Surrogate-model predictions

Within estimated r2SCAN+rVV10, cubic CaSe(100) on a cubic VFeSb(100) substrate is found to have a work of interfacial separation of 1.39 J/m2.
Within estimated r2SCAN+rVV10, cubic PrHg(110) on an orthorhombic TiB(001) substrate is found to have a work of interfacial separation of 2.53 J/m2.
Within estimated r2SCAN+rVV10, cubic AlSb(100) on an orthorhombic Ba2PdF6(100) substrate is found to have a work of interfacial separation of 1.61 J/m2.
Pnma Pt3Ge2(100) on Pnnm Pd2B(110) was studied in estimated r2SCAN+rVV10, where its work of interfacial separation equals 2.81 J/m2.
hexagonal PdTe(10-10) on an orthorhombic Hf3AlN(001) substrate was studied in estimated r2SCAN+rVV10, where its work of interfacial separation equals 2.46 J/m2.
orthorhombic PtGe2(010) on a tetragonal SnO2(110) substrate was studied in estimated r2SCAN+rVV10 (remark: this method failed a lab check: work of separation), where its work of interfacial separation equals 1.27 J/m2.
orthorhombic AuSn4(001) on a monoclinic NiPS3(001) substrate was studied in estimated r2SCAN+rVV10 (remark: this method failed a lab check: work of separation), where its work of interfacial separation equals 0.46 J/m2.
cubic Ag(111) on a hexagonal Re(10-11) substrate was studied in estimated r2SCAN+rVV10, where its work of interfacial separation equals 3.5 J/m2.
Within estimated r2SCAN+rVV10, Cmmm Ta5B6(010) on F-43m BAs(110) (remark: this method failed a lab check: work of separation) is found to have a work of interfacial separation of 3.11 J/m2.
rhombohedral Sb(0001) on a monoclinic Pd5B2(100) substrate was studied in estimated r2SCAN+rVV10, where its work of interfacial separation equals 1.7 J/m2.
hexagonal Ru(0001) on a tetragonal Ta2B(101) substrate was studied in estimated r2SCAN+rVV10, where its work of interfacial separation equals 5.36 J/m2.
Within estimated r2SCAN+rVV10, rhombohedral Y2C(0001) on a cubic HoHg(100) substrate is found to have a work of interfacial separation of 2.35 J/m2.
Within estimated r2SCAN+rVV10, Pnma SrNbO3(101) on P42/nmc HfO2(001) (remark: this method failed a lab check: work of separation) is found to have a work of interfacial separation of 1.49 J/m2.
Within estimated r2SCAN+rVV10, Pm-3m NbIr3(111) on I4/mmm In(001) is found to have a work of interfacial separation of 2.88 J/m2.
P213 PtAl(111) on P-6m2 LiPd(0001) was studied in estimated r2SCAN+rVV10, where its work of interfacial separation equals 2.79 J/m2.
orthorhombic TiGe2(010) on a tetragonal Nb3B2(110) substrate was studied in estimated r2SCAN+rVV10, where its work of interfacial separation equals 3.81 J/m2.
tetragonal CuAu(001) on a rhombohedral GaF3(11-20) substrate was studied in estimated r2SCAN+rVV10 (remark: this method failed a lab check: work of separation), where its work of interfacial separation equals 0.95 J/m2.
Within estimated r2SCAN+rVV10, cubic TbNiSb(100) on a trigonal Er2O2Se(0001) substrate is found to have a work of interfacial separation of 1.38 J/m2.
Within estimated r2SCAN+rVV10, cubic ZnSe(110) on a cubic K2SnCl6(110) substrate is found to have a work of interfacial separation of 0.2 J/m2.
Within estimated r2SCAN+rVV10, the interface between CuPd(110) and CaTiO3(100) (remark: this method failed a lab check: a work of adhesion's change between two substrates) is found to have a work of separation (WoS) of 1.09 J/m2.
Within estimated r2SCAN+rVV10, Cmmm Nb5B6(010) on Fd-3m Ag2MoO4(110) (remark: this method failed a lab check: work of separation) is found to have a work of interfacial separation of 2.95 J/m2.
cubic NbN(100) on a cubic PbS(100) substrate was studied in estimated r2SCAN+rVV10 (remark: this method failed a lab check: work of separation), where its work of interfacial separation equals 1.2 J/m2.
cubic YRh2(100) on a tetragonal IrO2(100) substrate was studied in estimated r2SCAN+rVV10, where its work of interfacial separation equals 4.56 J/m2.
Within estimated r2SCAN+rVV10, hexagonal SrAg5(0001) on a tetragonal PbClF(001) substrate (remark: this method failed a lab check: work of separation) is found to have a work of interfacial separation of 0.53 J/m2.
Within estimated r2SCAN+rVV10, cubic NaBr(110) on a tetragonal PbF4(001) substrate is found to have a work of interfacial separation of 0.47 J/m2.
tetragonal Pd4S(100) on a hexagonal Pd2Si(10-10) substrate was studied in estimated r2SCAN+rVV10, where its work of interfacial separation equals 3.48 J/m2.
Within estimated r2SCAN+rVV10, cubic CoSi2(110) on an orthorhombic Nb5B6(010) substrate is found to have a work of interfacial separation of 4.28 J/m2.
Within estimated r2SCAN+rVV10, P-3m1 TiSe2(0001) on Im-3m Mo(111) is found to have a work of interfacial separation of 2.06 J/m2.
Fm-3m NiSi2(110) on C2/c Ta2O5(110) was studied in estimated r2SCAN+rVV10 (remark: this method failed a lab check: work of separation), where its work of interfacial separation equals 0.78 J/m2.
Within estimated r2SCAN+rVV10, Pnma Ni2Si(001) on P-3m1 BaMg2Sb2(10-11) (remark: this method failed a lab check: work of separation) is found to have a work of interfacial separation of 1.52 J/m2.
the interface between CuAu(101) and LaB6(111) was studied in estimated r2SCAN+rVV10 (remark: this method has passed no lab check, and failed one on pairs that react), where its work of separation (WoS) equals 1.65 J/m2.
Within estimated r2SCAN+rVV10, tetragonal Gd2BiO2(001) on a monoclinic Ta6S(001) substrate is found to have a work of interfacial separation of 3.09 J/m2.